Estimates, from a fitted model

Table. ML-estimated bandgap [eV].
EuMn4Cu3O12, 0.58
LiNbN2, 1.77
Ba2GdWO6, 1.35
Cd2H18C3N9Cl7, 4.83
Cs2BeSnSe4, 2.30
Rb0.75Na0.25Ag2PSe4, 2.21
Cs2HgGe3S8, 2.92
Sr3N2, 0.99
Mg0.2Hg0.8Se, 0.57
Mo0.95Cu0.05S2, 1.76
AgHgAsSe3, 1.44
In8S6.56Te8.44, 1.25
LiSiS2, 3.27
B4C0.96N0.04, 1.74
Cu2ZnSn0.6Si0.4Se4 [No. 121], 1.27
ZnCuSH [No. 129], 2.54
RbRe6O8Br3, 1.70
Cu0.6Ag2.4AsSe3S, 1.08
NiSb6Te10, 0.28
MgAg2GeS4, 2.73
Pb2AsPSe5, 1.35
CsCa0.99Tm0.01Cl1.5Br1.5, 7.12
Cu2ZnSn0.88Ge0.12S4, 1.55